ML-r2SCAN gives FeSiB metallic glass (atomic ratio Fe:Si:B = 72:10:18) (remark: a learned potential made the glass) an energy of formation ΔE_f of -0.03 eV/atom. ML-r2SCAN+rVV10 gives a-ZnAsSe (atomic ratio Zn:As:Se = 51:18:31) (remark: a learned potential made the glass) an energy of formation ΔE_f of -0.46 eV/atom. ML-r2SCAN gives FeTi metallic glass (atomic ratio Fe:Ti = 58:42) (remark: a learned potential made the glass) an energy of formation ΔE_f of 0.00 eV/atom. ML-r2SCAN+rVV10 predicts that amorphous Si77Mg23 oxynitride with 69% N (remark: a learned potential made the glass) has an energy of formation ΔE_f of -1.64 eV/atom. ML-r2SCAN+rVV10 predicts that a-Lu–Hf–Mg–O–N (19.5 at.% Lu, 19.9 at.% Hf, 3 at.% Mg, 28.8 at.% O and 28.8 at.% N) (remark: a learned potential made the glass) has an energy of formation ΔE_f of -2.65 eV/atom. ML-r2SCAN+rVV10 gives amorphous La52Zn29In19 oxide (remark: a learned potential made the glass) an energy of formation ΔE_f of -2.76 eV/atom. ML-r2SCAN+rVV10 gives amorphous Ge33Si20Ag24Te23 (remark: a learned potential made the glass) an energy of formation ΔE_f of 0.15 eV/atom. ML-r2SCAN+rVV10 predicts that amorphous Hf96Ge4 oxide (remark: a learned potential made the glass) has an energy of formation ΔE_f of -3.65 eV/atom. ML-r2SCAN+rVV10 predicts that CoAl metallic glass (atomic ratio Co:Al = 57:43, ρ = 1.981 g/cm³) (remark: a learned potential made the glass) has an energy of formation ΔE_f of -0.05 eV/atom. ML-r2SCAN+rVV10 predicts that a-Si–K–Zr–O (19.6 at.% Si, 13.2 at.% K, 7.2 at.% Zr and 60.1 at.% O) (remark: a learned potential made the glass) has an energy of formation ΔE_f of -2.99 eV/atom. ML-r2SCAN+rVV10 gives a-SrPtNH (atomic ratio Sr:Pt:N:H = 60:11:13:16, ρ = 1.738 g/cm³) (remark: a learned potential made the glass) an energy of formation ΔE_f of -0.58 eV/atom. ML-r2SCAN+rVV10 gives a-GeSbSeS (atomic ratio Ge:Sb:Se:S = 23:28:34:15) (remark: a learned potential made the glass) an energy of formation ΔE_f of -0.12 eV/atom. ML-r2SCAN+rVV10 gives amorphous N61Al23Hf16 oxynitride with 15% N (remark: a learned potential made the glass) an energy of formation ΔE_f of -1.92 eV/atom. ML-r2SCAN+rVV10 gives amorphous Hf73Y14Zr13 oxide (remark: a learned potential made the glass) an energy of formation ΔE_f of -3.76 eV/atom. ML-r2SCAN+rVV10 predicts that a-Si–La–Al–O (25.2 at.% Si, 5.2 at.% La, 4.5 at.% Al and 65 at.% O) (remark: a learned potential made the glass) has an energy of formation ΔE_f of -3.12 eV/atom. ML-r2SCAN+rVV10 gives a-Si–Al–O–N (40.5 at.% Si, 2.1 at.% Al, 4 at.% O and 53.4 at.% N) (remark: a learned potential made the glass) an energy of formation ΔE_f of -1.20 eV/atom. ML-r2SCAN+rVV10 predicts that amorphous Sb11Te58S31 (remark: a learned potential made the glass) has an energy of formation ΔE_f of 0.05 eV/atom. ML-r2SCAN predicts that MgCoP metallic glass (atomic ratio Mg:Co:P = 61:22:17) (remark: a learned potential made the glass) has an energy of formation ΔE_f of -0.15 eV/atom. ML-r2SCAN predicts that a-HfNbBP (atomic ratio Hf:Nb:B:P = 32:18:22:28) (remark: a learned potential made the glass) has an energy of formation ΔE_f of -0.69 eV/atom. ML-r2SCAN+rVV10 gives a-CaSiB (atomic ratio Ca:Si:B = 13:18:69, ρ = 2.626 g/cm³) (remark: a learned potential made the glass) an energy of formation ΔE_f of 0.01 eV/atom. ML-r2SCAN predicts that WCuSi metallic glass (atomic ratio W:Cu:Si = 54:14:32) (remark: a learned potential made the glass) has an energy of formation ΔE_f of 0.17 eV/atom. ML-r2SCAN+rVV10 predicts that a-GeTeSe (atomic ratio Ge:Te:Se = 13:54:33) (remark: a learned potential made the glass) has an energy of formation ΔE_f of 0.02 eV/atom. ML-r2SCAN+rVV10 gives amorphous Ge37Sb27Se36 (remark: a learned potential made the glass) an energy of formation ΔE_f of -0.03 eV/atom. ML-r2SCAN predicts that a-BP (atomic ratio B:P = 93:7) (remark: a learned potential made the glass) has an energy of formation ΔE_f of 0.04 eV/atom. ML-r2SCAN+rVV10 predicts that a-AlTeSe (atomic ratio Al:Te:Se = 19:49:32) (remark: a learned potential made the glass) has an energy of formation ΔE_f of -0.25 eV/atom. ML-r2SCAN+rVV10 predicts that amorphous Zn90Sn7W3 oxide (remark: a learned potential made the glass) has an energy of formation ΔE_f of -1.61 eV/atom. ML-r2SCAN+rVV10 gives amorphous Ge26S53Te21 (remark: a learned potential made the glass) an energy of formation ΔE_f of -0.18 eV/atom. ML-r2SCAN predicts that LuTiAl metallic glass (atomic ratio Lu:Ti:Al = 52:34:14) (remark: a learned potential made the glass) has an energy of formation ΔE_f of -0.01 eV/atom. ML-r2SCAN+rVV10 gives amorphous Al53Si47 oxynitride with 36% N (remark: a learned potential made the glass) an energy of formation ΔE_f of -2.34 eV/atom. ML-r2SCAN+rVV10 gives amorphous C82H18 at 2.478 g/cm³ (remark: a learned potential made the glass) an energy of formation ΔE_f of 0.45 eV/atom. ML-r2SCAN+rVV10 gives a-AsSbSeS (atomic ratio As:Sb:Se:S = 20:26:28:26) (remark: a learned potential made the glass) an energy of formation ΔE_f of -0.12 eV/atom. ML-r2SCAN predicts that amorphous Ni83Ba17 (remark: a learned potential made the glass) has an energy of formation ΔE_f of 0.09 eV/atom.